ZnAlO$_{2}$ (space group Pna2$_{1}$, orthorhombic) by ML-HSE06 -> magnetic moment per atom 0.000 μB per atom
Ba$_{2}$Au$_{2}$In (space group P4/mbm, tetragonal) by ML-r2SCAN -> ε$_{2}$^inter(1.25 eV) 19.1
Cu6Zn3Sn3Se4S8 (space group Cm), Pt on Cu's site by ML-r2SCAN, against HSE06's band edges -> depth of the deepest CTL from the closest band edge 0.325 eV
Cmcm ScGe$_{2}$(001)/Fm$\bar{3}$m LaH$_{2}$(111) interface by ML-r2SCAN+rVV10 -> contact potential across the interface 1.76 eV
La$_{2}$Y$_{8}$Ge$_{13}$Sb$_{4}$Rh$_{15}$ (space group P4/mmm, tetragonal) by ML-r2SCAN -> magnetic moment per atom 0.000 μB per atom
LiMg$_{2}$Cd$_{2}$HgTe$_{4}$As$_{2}$ (space group P$\bar{1}$, triclinic) by ML-r2SCAN and r2SCAN+rVV10 -> vibrational part of the static dielectric constant 5.5
TiV4Au5 (space group P4/mmm) by ML-r2SCAN -> minimum unscreened plasma energy over polarizations 3.09 eV
CuAuSe (space group Cmcm, orthorhombic) by ML-r2SCAN+rVV10 -> magnetic moment per atom 0.000 μB per atom
Sr$_{6}$Al$_{5}$TlS$_{14}$ (space group C2/c, monoclinic) by ML-r2SCAN -> Young's modulus (Y) 59 GPa
Mg$_{4}$Zn$_{3}$F$_{14}$ (space group P$\bar{6}$2m, hexagonal) by ML-r2SCAN shifted to the HSE06 gap -> static refractive index n(0) 1.433
Nb$_{2}$Be$_{3}$Si (space group Fmmm, orthorhombic) by ML-r2SCAN -> elastic tensor component C$_{66}$ 156.9 GPa
Pr2CuF5 (space group C2/c) by ML-r2SCAN -> separation of the two highest valence bands in the VBM spin channel 0.038 eV